- AlMg$_2$P (P2$_1$/m, No. 11): ML-r²SCAN imaginary part of the interband dielectric function at 2 eV 18.3
- C$_{12}$H$_{18}$BiN$_6$O$_3$ (R-3, No. 148): ML-r²SCAN+rVV10 m$_e$* in the ab plane 6.7 m₀